Formula	Space group	Functional	Result
triclinic NbTiCsAs2O10	P-1	ML-r2SCAN	bulk modulus (K) 46 GPa
ScMgZr2	P4mm	ML-r2SCAN	volume-specific absorption cross-section σ_abs/V of a small sphere in H₂O (400–700 nm) 17.1 μm²/μm³
La2Fe6Ni20Rh15	Pmmn	ML-r2SCAN	N(E_F) with SOC 0.74 per eV per atom
tetragonal RhPtCu3V3	I4/mmm	ML-r2SCAN	R at λ = 650 nm 61.5 %